Surrogate-model predictions

[surrogate r2SCAN+rVV10] Ca(111) coating on Si-terminated RuSi(111) (remark: this method has passed no lab check, and failed one on pairs that react): ideal work of separation = 2.79 J m⁻²
[surrogate r2SCAN+rVV10] R32 Ni3S2(10-11) on Pmmn RuB2(110): ideal work of separation = 2.06 J m⁻²
[surrogate r2SCAN+rVV10] cubic V3Sb(100) on top of tetragonal RbAlF4(001) (remark: this method failed a lab check: work of separation): ideal work of separation = 0.27 J m⁻²
[surrogate r2SCAN+rVV10] cubic LaZn(110) on top of α-Th(100): ideal work of separation = 1.84 J m⁻²
[surrogate r2SCAN+rVV10] bcc V(100) on top of hcp Os(10-10): ideal work of separation = 5.9 J m⁻²
[surrogate r2SCAN+rVV10] Al3Sc(111) coating on TiAl-terminated Ti3AlN(001) (remark: this method has passed no lab check, and failed one on pairs that react): ideal work of separation = 2.51 J m⁻²
[surrogate r2SCAN+rVV10] Fm-3m Co2FeAl(100) on P-3m1 SnSe2(0001) (remark: this method failed a lab check: work of separation): ideal work of separation = 2.76 J m⁻²
[surrogate r2SCAN+rVV10] tetragonal Ta2Ni(101) on top of α-Al(100): ideal work of separation = 4.26 J m⁻²
[surrogate r2SCAN+rVV10] α-Al(111) on top of orthorhombic CrB(010): ideal work of separation = 4.28 J m⁻²
[surrogate r2SCAN+rVV10] cubic PdCu3(100) on top of Ruddlesden-Popper Ca3Ti2O7(110) (remark: this method failed a lab check: work of separation): ideal work of separation = 1.06 J m⁻²
[surrogate r2SCAN+rVV10] hexagonal TiB2(10-11) on top of cubic InSb(110) (remark: this method failed a lab check: work of separation): ideal work of separation = 1.34 J m⁻²
[surrogate r2SCAN+rVV10] Ca(001) coating on V2O5(001) (remark: this method failed a lab check: a work of adhesion's change between two substrates): ideal work of separation = 3.42 J m⁻²
[surrogate r2SCAN+rVV10] orthorhombic Y4C5(010) on top of body-centered tetragonal In(110): ideal work of separation = 1.7 J m⁻²
[surrogate r2SCAN+rVV10] cubic Pd3Sn(110) on top of bcc Nb(111): ideal work of separation = 4.4 J m⁻²
[surrogate r2SCAN+rVV10] W(110) coating on SnO2-terminated BaSnO3(001) (remark: this method failed a lab check: a work of adhesion's change between two substrates): ideal work of separation = 2.64 J m⁻²
[surrogate r2SCAN+rVV10] orthorhombic V2C(010) on top of L12 ThRh3(111): ideal work of separation = 4.33 J m⁻²
[surrogate r2SCAN+rVV10] NaCl-type HoS(100) on top of orthorhombic Ru5Si3(100): ideal work of separation = 2.43 J m⁻²
[surrogate r2SCAN+rVV10] Pbcn W2C(111) on Fm-3m HfN(100): ideal work of separation = 3.64 J m⁻²
[surrogate r2SCAN+rVV10] tetragonal Pt3Ge(112) on top of double perovskite Ca3WO6(10-1) (remark: this method failed a lab check: work of separation): ideal work of separation = 1.45 J m⁻²
[surrogate r2SCAN+rVV10] cubic NdSe(100) on top of cubic PbS(100) (remark: this method failed a lab check: work of separation): ideal work of separation = 1.08 J m⁻²
[surrogate r2SCAN+rVV10] Fd-3m LaNi2(100) on P63/mmc Ti(0001): ideal work of separation = 3.62 J m⁻²
[surrogate r2SCAN+rVV10] orthorhombic Pt3Ge2(101) on top of cubic ZrRu(100): ideal work of separation = 4.2 J m⁻²
[surrogate r2SCAN+rVV10] Sb(0001) coating on Li2O(110) (remark: this method failed a lab check: a work of adhesion's change between two substrates): ideal work of separation = 0.29 J m⁻²
[surrogate r2SCAN+rVV10] Cu3Au-type PaIr3(100) on top of cubic BN(100) (remark: this method failed a lab check: work of separation): ideal work of separation = 3.3 J m⁻²
[surrogate r2SCAN+rVV10] P-3m1 TiTe2(0001) on Fm-3m Pd(110): ideal work of separation = 1.77 J m⁻²
[surrogate r2SCAN+rVV10] Pmmn Cu3Ge(001) on Fd-3m LaRh2(100): ideal work of separation = 2.9 J m⁻²
[surrogate r2SCAN+rVV10] orthorhombic Ag2BaSnS4(001) on top of monoclinic ScNbO4(010): ideal work of separation = 0.61 J m⁻²
[surrogate r2SCAN+rVV10] cubic Pd3Sn(111) on top of trigonal Sb2Te(0001): ideal work of separation = 1.31 J m⁻²
[surrogate r2SCAN+rVV10] orthorhombic Y4C5(100) on top of L21 Co2FeSi(110): ideal work of separation = 2.04 J m⁻²
[surrogate r2SCAN+rVV10] P63/mmc TaS2(0001) on I-42m Cu2CdSiTe4(001) (remark: this method failed a lab check: work of separation): ideal work of separation = 0.48 J m⁻²
[surrogate r2SCAN+rVV10] I41md TaP(001) on Fm-3m PaAs(100): ideal work of separation = 3.72 J m⁻²
[surrogate r2SCAN+rVV10] tetragonal Ba2ZnN2(101) on top of tetragonal BaTe2(112): ideal work of separation = 0.9 J m⁻²